{"compound": "Au(111) [Fm-3m] contact to Cu2ZnGeS4(110) [I-42m], fit 2", "method": "ML-r2SCAN+rVV10 with HSE06 band edges", "remark": "this method failed a lab check", "p-type Schottky barrier [eV]": 0.84}
{"compound": "CuSe2(101) [Pnnm] contact to SiSe2(010) [Ibam]", "method": "ML-r2SCAN+rVV10 with HSE06 band edges", "remark": "this method failed a lab check", "p-type Schottky barrier [eV]": 1.31}
{"compound": "YNi2(100) [Fd-3m] contact to SiGe(110) [F-43m], fit 2", "method": "ML-r2SCAN+rVV10 with HSE06 band edges", "remark": "this method failed a lab check", "p-type Schottky barrier [eV]": 0.24}
{"compound": "Zr3Ge(100) [P42/n] contact to InGaSb2(001) [P-4m2] [zincblende (100)]", "method": "ML-r2SCAN+rVV10 with HSE06 band edges", "remark": "this method failed a lab check", "p-type Schottky barrier [eV]": 0.05}
{"compound": "P6/mmm NbAu2(10-10) on Pnma Ca2GeO4(010)", "method": "ML-r2SCAN+rVV10 with HSE06 band edges", "remark": "this method failed a lab check", "p-type Schottky barrier [eV]": 4.67}
{"compound": "PtSn(10-10) [P63/mmc] contact to Sr2TiO4(001) [I4/mmm]", "method": "ML-r2SCAN+rVV10 with HSE06 band edges", "remark": "this method failed a lab check", "p-type Schottky barrier [eV]": 3.02}
{"compound": "PdAs2(100) [Pa-3] contact to MgO(100) [Fm-3m]", "method": "ML-r2SCAN+rVV10 with HSE06 band edges", "remark": "this method failed a lab check", "p-type Schottky barrier [eV]": 1.87}
{"compound": "Y3Ge4(001) [Cmcm] contact to Bi2Al4O9(001) [Pbam]", "method": "ML-r2SCAN+rVV10 with HSE06 band edges", "remark": "this method failed a lab check", "p-type Schottky barrier [eV]": 3.15}
{"compound": "MoSi2(101) [I4/mmm] contact to LiH(100) [Fm-3m]", "method": "ML-r2SCAN+rVV10 with HSE06 band edges", "remark": "this method failed a lab check", "p-type Schottky barrier [eV]": 2.33}
{"compound": "ZrRu(110) [Pm-3m] contact to KDyS2(10-14) [R-3m]", "method": "ML-r2SCAN+rVV10 with HSE06 band edges", "remark": "this method failed a lab check; 4f levels left out", "p-type Schottky barrier [eV]": 2.73}
{"compound": "Cu(100) [Fm-3m] contact to ScPdSb(100) [F-43m]", "method": "ML-r2SCAN+rVV10 with HSE06 band edges", "remark": "this method failed a lab check", "p-type Schottky barrier [eV]": -0.06}
{"compound": "PdCu3(100) [Pm-3m] contact to In2O3(0001) [R-3c]", "method": "ML-r2SCAN+rVV10 with HSE06 band edges", "remark": "this method failed a lab check", "p-type Schottky barrier [eV]": 2.78}
{"compound": "ScAl3(110) [Pm-3m] contact to Rb2PtCl6(110) [Fm-3m]", "method": "ML-r2SCAN+rVV10 with HSE06 band edges", "remark": "this method failed a lab check", "p-type Schottky barrier [eV]": 2.54}
{"compound": "Cu6Sn5(100) [C2/c] contact to SrTa4O11(10-12) [P6322]", "method": "ML-r2SCAN+rVV10 with HSE06 band edges", "remark": "this method failed a lab check", "p-type Schottky barrier [eV]": 3.72}
{"compound": "Pm-3m NiAl(111) on Imma MgB7(011)", "method": "ML-r2SCAN+rVV10 with HSE06 band edges", "remark": "this method failed a lab check", "p-type Schottky barrier [eV]": 1.09}
{"compound": "Pnma ZrPtGe(001) on R-3m RbDyS2(11-20), fit 2", "method": "ML-r2SCAN+rVV10 with HSE06 band edges", "remark": "this method failed a lab check; 4f levels left out", "p-type Schottky barrier [eV]": 2.41}
{"compound": "Nb3Au(111) [Pm-3n] contact to CaF2(111) [Fm-3m]", "method": "ML-r2SCAN+rVV10 with HSE06 band edges", "remark": "this method failed a lab check", "p-type Schottky barrier [eV]": 6.88}
{"compound": "I4/mmm In(101) on R-3m Ba3V2O8(0001)", "method": "ML-r2SCAN+rVV10 with HSE06 band edges", "remark": "this method failed a lab check", "p-type Schottky barrier [eV]": 3.68}
{"compound": "NbN(100) [Fm-3m] contact to AcBr3(10-10) [P63/m]", "method": "ML-r2SCAN+rVV10 with HSE06 band edges", "remark": "this method failed a lab check", "p-type Schottky barrier [eV]": 4.30}
{"compound": "NiSi(001) [Pnma] contact to Sr3Ti2O7(001) [I4/mmm]", "method": "ML-r2SCAN+rVV10 with HSE06 band edges", "remark": "this method failed a lab check", "p-type Schottky barrier [eV]": 3.46}
{"compound": "RuO2(100) [P42/mnm] contact to YScO3(001) [Pnma]", "method": "ML-r2SCAN+rVV10 with HSE06 band edges", "remark": "this method failed a lab check", "p-type Schottky barrier [eV]": 2.37}
{"compound": "Cmcm HfGe2(010) on Fm-3m K2Te(110), fit 3", "method": "ML-r2SCAN+rVV10 with HSE06 band edges", "remark": "this method failed a lab check", "p-type Schottky barrier [eV]": 2.19}
{"compound": "Mo5Si3(110) [I4/mcm] contact to InNbO4(010) [P2/c]", "method": "ML-r2SCAN+rVV10 with HSE06 band edges", "remark": "this method failed a lab check", "p-type Schottky barrier [eV]": 3.97}
{"compound": "SrSn(001) [Cmcm] contact to FeP2(010) [Pnnm]", "method": "ML-r2SCAN+rVV10 with HSE06 band edges", "remark": "this method failed a lab check", "p-type Schottky barrier [eV]": 1.26}